ML estimates (not simulated directly).

With ML-r2SCAN, we obtain for Si in dilute solid solution in rhodium metal (Fm3̄m) a heat of solution from its element of -1.6 eV.

With ML-BEEF-vdW, on RPBE's structures, we obtain for the (31-1) surface of C2Hf2As3 (C2/m) an adsorption energy of CO by BEEF-vdW of -0.9 eV.

Calculations on CaGeSeBr (P3̄m1) with ML-r²SCAN+rVV10 yield a shear modulus of 14 GPa.

Calculations on the trigonal Mg₄Ta₂O₉(0001)/cubic Cu₃NbSe₄(110) heterojunction, coincidence cell 2 with ML-r²SCAN+rVV10 with HSE06 band edges yield a valence offset (film less substrate) of -2.1 eV.

Calculations on PbTe glass (atomic ratio Pb:Te = 22:78) with ML-r²SCAN+rVV10 (remark: a learned potential made the glass) yield a Young's modulus of 21 GPa.

Calculations on ZnCS₃ (R3̄c) with ML-r2SCAN yield a shear modulus of 26 GPa.

Calculations on SrLa3Ga4Pd9 (P63/mmc) with ML-r²SCAN+rVV10 yield an estimated band gap of 0.0 eV.

With ML-r2SCAN, we obtain for Y₃ScTi₂Ga₂O₁₃ (P2₁) an estimated band gap of 3.7 eV.

With ML-r2SCAN, we obtain for Y₂IrSi (P2₁/m) a plasma frequency of 2.9 eV.

With ML-r²SCAN+rVV10, we obtain for RbCdAsCl₆ (P312) a mean electron mass of 1.7 electron masses.

Calculations on a vanadium atom occupying a Zn lattice site in zinc(II) oxide (F4̄3m) (in the growth that favours it most) with ML-r²SCAN with HSE06 band edges (remark: further charges may be stable) yield a formation energy with Fermi level in mid gap of -0.9 eV.

Calculations on Ba₃SmIrO₆ (112̄0) (R3̄c) (from the bulk band edges) with ML-HSE06 (remark: 4f levels left out) yield an ionization potential of 2.7 eV.

Calculations on Ca4CrNi4TeO14 (P21/c) with ML-r2SCAN yield a bulk modulus of 157 GPa.

Calculations on Cr₂Si₃ (P6₃/mmc) with ML-r2SCAN yield a bulk modulus of 178 GPa.

With ML-r2SCAN, we obtain for Ni₃₁Ir (I4/mmm) a plasma frequency of 5.3 eV.

Calculations on Hf8Zn2Al2N5 (P-3m1) with ML-PBEsol yield an energy of formation of -1.2 eV per atom.

With ML-r²SCAN+rVV10 with HSE06 band edges, we obtain for interstitial H in Sb2S3 (P-1) (in the growth that favours it most) (remark: further charges may be stable) a formation energy with Fermi level in mid gap of 1.1 eV.

Calculations on Ta₁₇.₄Hf₆.₁Si₅.₂Zr₁.₈O₆₉.₆ glass with ML-r2SCAN (remark: a learned potential made the glass) yield a static dielectric constant of 15.

With ML-r²SCAN with HSE06 band edges, we obtain for a missing Zr atom (v_Zr) in Cu₂ZnZrS₄ (I4̄2m) (remark: further charges may be stable) a transition level above valence band (0/-1) of 0.8 eV.

With ML-r²SCAN with HSE06's shift, we obtain for Sr–Ca–La–O–N glass (32.1 at.% Sr, 11.2 at.% Ca, 7.7 at.% La, 37.2 at.% O and 11.8 at.% N) (remark: a learned potential made the glass; this method failed a lab check) an estimated Tauc gap of 2.6 eV.

With ML-RPBE, we obtain for Hf₄Fe₇Si₆ (211) (Im3̄m) an adsorption energy of NH by RPBE of -1.2 eV.

Calculations on Mg₂ZnSiSe₄ (120) (Pmn2₁) (from the bulk band edges) with ML-r2SCAN yield an ionization potential of 5.2 eV.

Calculations on InGa₁₂Al₃N₁₆ (100) (I4̄3m) with ML-r2SCAN yield an ionization potential of 5.3 eV.

Calculations on a Ge atom occupying a N lattice site (Ge_N) in β-zirconium nitride bromide with ML-HSE06 (remark: further charges may be stable) yield a transition level above valence band (+1/0) of 1.7 eV.

With ML-r2SCAN, we obtain for the (100) surface of Mg2TiO4 (P21/c) a surface energy of 1.1 J/m².

With ML-r²SCAN+rVV10 with HSE06 band edges, we obtain for Ir(001) in contact with KBr(001) an electron barrier of 2.6 eV.

Calculations on the cubic Pd₃Sn(110)/tetragonal Sr₂TiO₄(001) contact, coincidence cell 2 with ML-r²SCAN+rVV10 with HSE06 band edges (remark: this method failed a lab check) yield an electron barrier of 1.0 eV.

With ML-r²SCAN+rVV10 with HSE06 band edges, we obtain for Al(110)/1L-PdSe₂ (remark: this method failed a lab check) an electron barrier of 0.9 eV.

Calculations on the interface between Nb₃Ca and amorphous Al₂O₃ with ML-r2SCAN (remark: a learned potential made the glass) yield a unrelaxed work of separation of 2.4 J/m².

With ML-r²SCAN+rVV10, we obtain for double-layer FeCl₂ (remark: this method failed a lab check) a work of separation of 0.21 J/m².

With ML-r²SCAN+rVV10 with HSE06 band edges, we obtain for Al(110)/1L-α-In₂Se₃ (tetrahedral In down) (remark: this method failed a lab check) an electron barrier of 0.2 eV.

With ML-r²SCAN+rVV10 with HSE06 band edges, we obtain for P6/mmm ScB2(0001) on Fm-3m NaI(100) (remark: this method failed a lab check) an electron barrier of 1.4 eV.